Machine-learning estimates, not calculations

Crystal & Functional & Remark & Work of separation [J m⁻²] \\
\hline
Pm-3n V3Ge(100) on Pnma NiSi(001) & ML-r2SCAN+rVV10 & - & 3.49 \\
Fd-3m PrPt2(110) on Fm-3m LuS(100) & ML-r2SCAN+rVV10 & - & 2.27 \\
body-centered cubic W(100) covered by body-centered cubic Li(110) & ML-r2SCAN+rVV10 & - & 2.27 \\
orthorhombic GeAsSe(001) covered by B2 LiTl(110) & ML-r2SCAN+rVV10 & this method failed a lab check: work of separation & 0.58 \\
face-centered cubic Pt(111) covered by L12 Ni$_{3}$Si(100) & ML-r2SCAN+rVV10 & - & 4.95 \\
cubic Rb$_{2}$O(100) covered by face-centered cubic Al(111) & ML-r2SCAN+rVV10 & this method failed a lab check: work of separation & 0.38 \\
Pm-3n V3Sb(111) on P63/mmc Tm(10-11) & ML-r2SCAN+rVV10 & - & 3.15 \\
P4/mbm Hf3Si2(100) on I-43d Y2C3(110) & ML-r2SCAN+rVV10 & - & 3.51 \\
rhombohedral Bi$_{2}$Se$_{3}$(0001) covered by MgCu2-type YPt$_{2}$(111) & ML-r2SCAN+rVV10 & this method failed a lab check: work of separation & 1.97 \\
Pm-3m BaMoO3(100) on Fm-3m Yb(100) & ML-r2SCAN+rVV10 & - & 2.16 \\
P-6m2 LiPd(0001) on Pmmn Ag3Sn(100) & ML-r2SCAN+rVV10 & - & 2.17 \\
trigonal BaMg$_{2}$P$_{2}$(0001) covered by CsCl-type TiRe(110) & ML-r2SCAN+rVV10 & this method failed a lab check: work of separation & 1.99 \\
monoclinic Zn$_{2}$V$_{2}$O$_{7}$(110) covered by cubic AuZn(110) & ML-r2SCAN+rVV10 & this method failed a lab check: work of separation & 0.83 \\
P63mc Ru7B3(0001) on P-3m1 Ag2BaS2(0001) & ML-r2SCAN+rVV10 & this method failed a lab check: work of separation & 2.21 \\
CoAl(110) on a scheelite-type CaWO$_{4}$(112) substrate & ML-r2SCAN+rVV10 & this method failed a lab check: a work of adhesion's change between two substrates & 0.78 \\
Pm-3m LaMg(100) on Im-3m Nb(100) & ML-r2SCAN+rVV10 & - & 2.29 \\
P6/mmm NbB2(0001) on Fm-3m SrF2(111) & ML-r2SCAN+rVV10 & this method failed a lab check: work of separation & 0.64 \\
tetragonal TaRu(101) covered by orthorhombic Y$_{3}$Ge$_{4}$(001) & ML-r2SCAN+rVV10 & - & 3 \\
rhombohedral SbI$_{3}$(0001) covered by trigonal CaO$_{2}$H$_{2}$(0001) & ML-r2SCAN+rVV10 & - & 0.22 \\
Pmn21 AgCd2GaS4(100) on P4/ncc Sr3SiO5(101) & ML-r2SCAN+rVV10 & - & 1.12 \\
hexagonal NbB$_{2}$(10$\bar{1}$1) covered by cubic TaN(100) & ML-r2SCAN+rVV10 & - & 3.15 \\
Rh(111) on an Al-terminated 211 MAX-type Ti$_{2}$AlN(0001) substrate & ML-r2SCAN+rVV10 & this method has passed no lab check, and failed one on pairs that react & 4.91 \\
NaCl-type KH(100) covered by cubic ZrIr$_{3}$(111) & ML-r2SCAN+rVV10 & this method failed a lab check: work of separation & 1.19 \\
cubic Si(110) covered by rhombohedral NdAlO$_{3}$(11$\bar{2}$0) & ML-r2SCAN+rVV10 & - & 1.82 \\
body-centered cubic Mo(100) covered by hexagonal MoP(10$\bar{1}$1) & ML-r2SCAN+rVV10 & - & 4.51 \\
tetragonal CdZnTe$_{2}$(112) [zincblende (110)] covered by tetragonal TiH$_{2}$(112) & ML-r2SCAN+rVV10 & this method failed a lab check: work of separation & 0.92 \\
Ce(001) on CaTiO3(100) (orthorhombic perovskite structure) & ML-r2SCAN+rVV10 & this method failed a lab check: a work of adhesion's change between two substrates & 2.03 \\
P42/mnm TaO2(101) on Pnnm RuP2(001) & ML-r2SCAN+rVV10 & this method failed a lab check: work of separation & 2.34 \\
Pm-3m MgPd(110) on Pnma ZrPtGe(100) & ML-r2SCAN+rVV10 & - & 2.76 \\
hexagonal Ta$_{5}$N$_{6}$(0001) covered by B2 PrHg(111) & ML-r2SCAN+rVV10 & - & 3.22 \\
hexagonal BeO(0001)B covered by hexagonal Ta$_{2}$GaC(0001) & ML-r2SCAN+rVV10 & this method failed a lab check: work of separation & 2.07 \\
cubic Laves phase NdMg$_{2}$(111) covered by cubic ScPt(111) & ML-r2SCAN+rVV10 & - & 2.7 \\